{"compound": "interface of K0.5Ag0.5NbO3 with SrSnO3, pseudomorphic on PrScO3(001)", "method": "an ML model of a dielectric-dependent hybrid+SOC", "remark": "this method failed a lab check", "electron barrier from K0.5Ag0.5NbO3 into SrSnO3 [eV]": 0.71}
{"compound": "interface of Ba0.5Pb0.5TiO3 with NaTaO3, pseudomorphic on KSbO3(001)", "method": "an ML model of a dielectric-dependent hybrid+SOC", "remark": "this method failed a lab check", "electron barrier from Ba0.5Pb0.5TiO3 into NaTaO3 [eV]": 0.55}
{"compound": "interface of BaHf0.75Ti0.25O3 with PbHfO3, pseudomorphic on SrZr0.25Ti0.75O3(001)", "method": "an ML model of a dielectric-dependent hybrid+SOC", "remark": "this method failed a lab check", "electron barrier from BaHf0.75Ti0.25O3 into PbHfO3 [eV]": -0.30}
{"compound": "interface of β-Al0.25In0.25Ga1.5O3 with β-In0.25Ga1.75O3, pseudomorphic on β-Al0.5In0.5GaO3(−201)", "method": "an ML model of a dielectric-dependent hybrid+SOC", "remark": "this method failed a lab check", "electron barrier from β-Al0.25In0.25Ga1.5O3 into β-In0.25Ga1.75O3 [eV]": -0.14}
{"compound": "interface of β-AlIn0.5Ga0.5O3 with β-In0.25Ga1.75O3, pseudomorphic on β-Al0.5Ga1.5O3(010)", "method": "an ML model of a dielectric-dependent hybrid+SOC", "remark": "this method failed a lab check", "electron barrier from β-AlIn0.5Ga0.5O3 into β-In0.25Ga1.75O3 [eV]": -0.25}
{"compound": "β-Ga2O3/β-AlIn0.25Ga0.75O3 on β-Al0.75Ga1.25O3(001)", "method": "an ML model of a dielectric-dependent hybrid+SOC", "remark": "this method failed a lab check", "electron barrier from β-Ga2O3 into β-AlIn0.25Ga0.75O3 [eV]": 0.52}
{"compound": "interface of NaNbO3 with NaTaO3, pseudomorphic on SrTiO3(001)", "method": "an ML model of a dielectric-dependent hybrid+SOC", "remark": "this method failed a lab check", "electron barrier from NaNbO3 into NaTaO3 [eV]": 0.75}
{"compound": "interface of β-Al1.25In0.25Ga0.5O3 with β-Al1.5Ga0.5O3, pseudomorphic on β-Al1.25Ga0.75O3(010)", "method": "an ML model of a dielectric-dependent hybrid+SOC", "remark": "this method failed a lab check", "electron barrier from β-Al1.25In0.25Ga0.5O3 into β-Al1.5Ga0.5O3 [eV]": 0.87}
{"compound": "interface of β-Al0.75Ga1.25O3 with β-Al1.5In0.5O3, pseudomorphic on β-Al0.25In0.25Ga1.5O3(010)", "method": "an ML model of a dielectric-dependent hybrid+SOC", "remark": "this method failed a lab check", "electron barrier from β-Al0.75Ga1.25O3 into β-Al1.5In0.5O3 [eV]": 0.08}
{"compound": "interface of PbSnO3 with CaSnO3, pseudomorphic on Ba0.5Pb0.5Sn0.5Ti0.5O3(001)", "method": "an ML model of a dielectric-dependent hybrid+SOC", "remark": "this method failed a lab check", "electron barrier from PbSnO3 into CaSnO3 [eV]": 0.30}
{"compound": "interface of PbTiO3 with Sr0.5Ca0.5Zr0.5Hf0.5O3, pseudomorphic on CaSnO3(001)", "method": "an ML model of a dielectric-dependent hybrid+SOC", "remark": "this method failed a lab check", "electron barrier from PbTiO3 into Sr0.5Ca0.5Zr0.5Hf0.5O3 [eV]": 2.29}
{"compound": "interface of AgTa0.75Nb0.25O3 with Sr0.5Pb0.5HfO3, pseudomorphic on SrHfO3(001)", "method": "an ML model of a dielectric-dependent hybrid+SOC", "remark": "this method failed a lab check", "electron barrier from AgTa0.75Nb0.25O3 into Sr0.5Pb0.5HfO3 [eV]": 1.58}
{"compound": "interface of KNbO3 with Ba0.5Pb0.5TiO3, pseudomorphic on CaZr0.5Ti0.5O3(001)", "method": "an ML model of a dielectric-dependent hybrid+SOC", "remark": "this method failed a lab check", "electron barrier from KNbO3 into Ba0.5Pb0.5TiO3 [eV]": 0.44}
{"compound": "interface of SrSnO3 with SrHfO3, pseudomorphic on LaScO3(001)", "method": "an ML model of a dielectric-dependent hybrid+SOC", "remark": "this method failed a lab check", "electron barrier from SrSnO3 into SrHfO3 [eV]": 2.28}
{"compound": "interface of β-Al0.25In0.5Ga1.25O3 with β-Al0.75Ga1.25O3, pseudomorphic on β-Ga2O3(010)", "method": "an ML model of a dielectric-dependent hybrid+SOC", "remark": "this method failed a lab check", "electron barrier from β-Al0.25In0.5Ga1.25O3 into β-Al0.75Ga1.25O3 [eV]": 1.09}
{"compound": "interface of CaTiO3 with KTaO3, pseudomorphic on NdScO3(001)", "method": "an ML model of a dielectric-dependent hybrid+SOC", "remark": "this method failed a lab check", "electron barrier from CaTiO3 into KTaO3 [eV]": -0.13}